Machine-learning estimates, not calculations

crystal & space group & case & functional & remark & result \\
\hline
wurtzite GaN & - & one Li atom in an interstitial position and substitutional Nb on the Ga site on neighbouring sites & ML-estimated HSE06 & shallow levels aren't counted & ε(+3/+2) referenced to the valence band edge 1.61 eV \\
HfZrO4 & Pc & complex of the Y-on-Hf substitution and the Sc-on-Zr substitution at nearest-neighbour separation, an ordered alloy & estimated HSE06 & - & binding energy evaluated at the conduction band's bottom -0.14 eV \\
HfO2 & Pca21 & complex of F in place of one O atom and K substituting for Hf & ML-estimated HSE06 & - & pair binding energy at total charge -4 0.68 eV \\
SiC & - & Bi interstitial in the +5 charge state, 3C & ML-estimated HSE06 & - & kinetic barrier to long-range diffusion 4.33 eV \\
zinc-blende ZnSe & F-43m & As replacing a Se atom next to a Zn vacancy & ML-predicted HSE06 & - & complex binding energy, As_Se(-1) + v_Zn(0) → As_Se–v_Zn(-1) 0.93 eV \\
ZnO & P63mc & Ti hopping via vacancies, wurtzite, on Zn's site, paired with a vacancy of Zn, charge -2 & estimated r2SCAN & - & energy barrier for diffusion (excluding formation) 1.33 eV \\
quartz-type GeO2 & - & S on O's site next to Si on Ge's site & ML-estimated HSE06 & shallow levels aren't counted & +2/+1 thermodynamic level (from VBM) 1.3 eV \\
zinc-blende GaAs & - & complex of F on the As site and Mg in place of one Ga atom & ML-HSE06 & - & binding energy (positive if they attract) (between neutral defects) 2.11 eV \\
Si2N2O & Cmc21 & interstitial platinum diffusion, orthorhombic, charge +1 & ML-predicted r2SCAN & - & diffusion barrier 0.61 eV \\
zinc-blende InP & - & S-on-P substitution with Ni occupying one In site as its nearest neighbour & estimated HSE06 & - & binding energy (positive if they attract) (Ni_In(-1) + S_P(+1) → Ni_In–S_P(0)) 0.52 eV \\
bixbyite Y2O3 & - & extra, interstitial Ni atom beside Sn replacing an Y atom & ML-predicted HSE06 & shallow levels aren't counted & ε(-1/-2) above the valence band maximum 5.19 eV \\
C & Fd-3m & Na_i interstitial beside O at a C site & surrogate HSE06 & shallow levels aren't counted & (+2/+1) level measured from the valence band maximum 0.49 eV \\